Estimated by a model fitted to DFT

{"compound": "4H-SiC", "space_group": "P63mc", "system": "nearest-neighbor pair of an O atom at an interstitial site and a Fe interstitial", "method": "ML-estimated HSE06", "remark": "shallow levels aren't counted", "E(+2/+1) − E_VBM [eV]": 0.55}
{"compound": "C", "system": "C-site Lu with an adjacent C vacancy in charge state +3, diamond-cubic", "method": "surrogate r2SCAN", "activation energy for migration [eV]": 8.61}
{"compound": "zinc-blende CdTe", "system": "nearest-neighbour configuration of one Cd atom in place of a host Te atom and a vacant Cd site", "method": "surrogate HSE06", "energy released by the reaction Cd_Te(+2) + v_Cd(-2) → Cd_Te–v_Cd(0) [eV]": 1.81}
{"compound": "HfZrO4", "space_group": "Pc", "system": "V_Zr-O_i pair, an ordered alloy", "method": "surrogate HSE06", "binding energy of the complex formed via v_Zr(-4) + O_i(-2) → v_Zr–O_i(-6) [eV]": -0.12}
{"compound": "monoclinic ZrO2", "space_group": "P21/c", "system": "single O vacancy with Be at an interstitial site as its nearest neighbour", "method": "ML-HSE06", "pair binding energy for a Fermi level at the conduction band's bottom [eV]": 1.1}
{"compound": "cuprite Cu2O", "system": "Ti on the Cu site beside Li substituting for Cu", "method": "ML-estimated HSE06", "binding energy (positive if they attract) (Li_Cu(0) + Ti_Cu(0) → Li_Cu–Ti_Cu(0)) [eV]": 0.12}
{"compound": "bixbyite In2O3", "space_group": "Ia-3", "system": "hafnium on the indium site next to substitutional tantalum on the indium sublattice", "method": "ML-estimated HSE06", "binding energy (Fermi level at the conduction band's bottom) [eV]": -0.58}
{"compound": "diamond cubic Si", "space_group": "Fd-3m", "system": "complex of C at a Si site and interstitial Mn", "method": "ML-predicted HSE06", "remark": "shallow levels aren't counted", "energy of the +2/+1 transition below the conduction band bottom [eV]": 0.89}
{"compound": "CoSi2", "space_group": "Fm-3m", "system": "interstitial He diffusion, fluorite-type", "method": "ML-predicted r2SCAN", "energy barrier for diffusion (excluding formation) [eV]": 0.34}
{"compound": "rhombohedral LaAlO3", "system": "1NN complex of Sb substituting for Al with Be occupying one Al site", "method": "estimated HSE06", "binding energy for E_F pinned at mid-gap [eV]": 0.51}
{"compound": "InGaZnO4", "space_group": "P2/m", "system": "one Zr atom in place of a host In atom and Mg substituting for Zn side by side, an ordered alloy", "method": "ML-HSE06", "charge-neutral pair binding energy [eV]": 0.06}
{"compound": "Y3Al5O12", "space_group": "Ia-3d", "system": "C_i in charge state +2, garnet", "method": "ML-estimated r2SCAN", "migration barrier [eV]": 1.28}
{"compound": "anatase TiO2", "system": "complex of substitutional Mg on the Ti sublattice and an extra, interstitial Be atom", "method": "surrogate HSE06", "neutral binding energy [eV]": 5.67}
{"compound": "monoclinic HfO2", "space_group": "P21/c", "system": "single As atom replacing Hf as a nearest neighbour of the C-on-O substitution", "method": "ML-predicted HSE06", "binding energy (positive if they attract) (As_Hf(-3) + C_O(-2) → As_Hf–C_O(-5)) [eV]": -0.66}
{"compound": "bixbyite Y2O3", "system": "substitutional Hf on the Y site as a nearest neighbour of Sn substituting for Y", "method": "ML-estimated HSE06", "remark": "shallow levels aren't counted", "transition level above valence band (0/-1) [eV]": 5.08}
{"compound": "In0.5Ga0.5As, with In and Ga in alternate (001) planes (the real alloy is mostly random)", "system": "Li on Ga's site next to a vacancy of As", "method": "ML-estimated HSE06", "binding energy of the neutral pair [eV]": 1.63}
{"compound": "c-BN", "system": "Si on B's site next to interstitial C", "method": "surrogate HSE06", "complex binding energy for total charge 0 [eV]": 1.8}
{"compound": "α-Al2O3", "system": "interstitial K atom paired with the Re-on-Al substitution at nearest-neighbour distance", "method": "ML-estimated HSE06", "remark": "shallow levels aren't counted", "position of the +2/+1 level above the VBM [eV]": 4.16}
{"compound": "2H-WSe2", "system": "As on W's site next to Zn on W's site", "method": "surrogate HSE06", "pair binding energy for a Fermi level at the valence band's top [eV]": 0.37}
{"compound": "zinc-blende GaAs", "space_group": "F-43m", "system": "complex of Ga on the As site and a C atom at an interstitial site", "method": "ML-predicted HSE06", "association energy for Ga_As(-2) + C_i(0) → Ga_As–C_i(-2) [eV]": 0.9}
{"compound": "bulk 2H-WS2", "system": "Sn_W-Ta_W complex", "method": "surrogate HSE06", "remark": "shallow levels aren't counted", "charge transition level (-2/-3) below the conduction band minimum [eV]": 0.44}
{"compound": "GaSb-I", "system": "nearest-neighbour pair of one Ni atom in an interstitial position and one Cl atom in place of a host Sb atom", "method": "ML-estimated HSE06", "remark": "shallow levels aren't counted", "position of the +1/0 level above the VBM [eV]": 0.34}
{"compound": "wurtzite AlN", "system": "B_Al-Ni_i complex", "method": "ML-predicted HSE06", "remark": "shallow levels aren't counted", "0/-1 ionization level above the VBM [eV]": 5.36}
{"compound": "GaP", "space_group": "F-43m", "system": "mobile interstitial Pt carrying total charge 0, zinc-blende", "method": "ML-estimated HSE06", "diffusion barrier [eV]": 0.69}
{"compound": "wurtzite GaN", "system": "substitutional P on the N sublattice next to a Fe atom at an interstitial site", "method": "ML-predicted HSE06", "neutral binding energy [eV]": 0.23}
{"compound": "α-quartz SiO2", "system": "Hf on Si's site next to Na on Si's site", "method": "ML-predicted HSE06", "remark": "shallow levels aren't counted", "ε(-2/-3) measured down from the conduction band edge [eV]": 3.51}
{"compound": "tetragonal SrTiO3", "space_group": "I4/mcm", "system": "first-neighbour pair formed by substitutional In on the Ti site and Fe occupying one Ti site", "method": "ML-estimated HSE06", "remark": "shallow levels aren't counted", "(-2/-3) level measured from the valence band maximum [eV]": 3.22}
{"compound": "β-Ga2O3", "system": "nearest-neighbour configuration of the Cl-on-O substitution and one Na atom in place of a host Ga atom", "method": "ML-HSE06", "binding energy (positive if they attract) (between neutral defects) [eV]": 4.06}
{"compound": "quartz-type GeO2", "system": "one Al atom in place of a host Ge atom as a nearest neighbour of a single Mg atom replacing Ge", "method": "ML-predicted HSE06", "remark": "shallow levels aren't counted", "-1/-2 ionization level above the VBM [eV]": 3.38}
{"compound": "zinc-blende ZnSe", "space_group": "F-43m", "system": "substitutional Li on the Zn site and the Hf-on-Zn substitution on neighbouring sites", "method": "estimated HSE06", "binding energy (positive if they attract) (Fermi level at mid-gap) [eV]": 0.79}
{"compound": "wurtzite BeO", "space_group": "P63mc", "system": "one P atom in place of a host O atom as a nearest neighbour of one Cu atom in an interstitial position", "method": "surrogate HSE06", "complex binding energy for total charge +1 [eV]": 2.26}
{"compound": "hexagonal La2O3", "system": "Cl occupying one O site as a nearest neighbour of the K interstitial", "method": "ML-estimated HSE06", "binding energy when E_F lies at the conduction band's bottom [eV]": 0.23}